Surrogate-model predictions

With ML-estimated r2SCAN+rVV10, we obtain for I-42m V3S(110) on F-43m ScAuSn(110) (remark: this method failed a lab check: work of separation) a work of separation per unit area of 2.43 J/m^2.
Calculations on Zr(0001) [P63/mmc] with a MoC(10-10) [P-6m2] overlayer with ML-estimated r2SCAN+rVV10 yield a work of separation per unit area of 5.68 J/m^2.
With ML-estimated r2SCAN+rVV10, we obtain for Hf3Ge2(100) [P4/mbm] with a Sb2Te(0001) [P-3m1] overlayer a work of separation per unit area of 1.89 J/m^2.
With ML-estimated r2SCAN+rVV10, we obtain for SrZnF4(001) [I41/a] with a ScSb(100) [Fm-3m] overlayer (remark: this method failed a lab check: work of separation) a work of separation per unit area of 0.88 J/m^2.
Calculations on La(111)/Al-terminated 211 MAX-structured Nb2AlC(0001) with ML-estimated r2SCAN+rVV10 (remark: this method has passed no lab check, and failed one on pairs that react) yield an interface separation energy of 2.47 J/m^2.
With ML-estimated r2SCAN+rVV10, we obtain for WS2(0001) [P63/mmc] with a PdCoO2(01-15) [R-3m] overlayer (remark: this method failed a lab check: work of separation) a work of separation per unit area of 1.03 J/m^2.
Calculations on F-43m ScNiSb(110) on F-43m SiC(110) with ML-estimated r2SCAN+rVV10 yield a work of separation per unit area of 2.68 J/m^2.
With ML-estimated r2SCAN+rVV10, we obtain for ZrNi3(0001) [P63/mmc] with a HfB12(111) [Fm-3m] overlayer a work of separation per unit area of 5.72 J/m^2.
Calculations on W(111) [Pm-3n] with a Pt2Ge3(100) [Pnma] overlayer with ML-estimated r2SCAN+rVV10 yield a work of separation per unit area of 4.95 J/m^2.
With ML-estimated r2SCAN+rVV10, we obtain for HoTe(100) [Fm-3m] with a NdMg2(100) [Fd-3m] overlayer a work of separation per unit area of 1.33 J/m^2.
With ML-estimated r2SCAN+rVV10, we obtain for Co(110) [Fm-3m] with a Nb5Si3(101) [I4/mcm] overlayer a work of separation per unit area of 4.18 J/m^2.
With ML-estimated r2SCAN+rVV10, we obtain for C2/m Sr2Ru3O10(10-1) on P-6m2 WN(10-12) a work of separation per unit area of 4.81 J/m^2.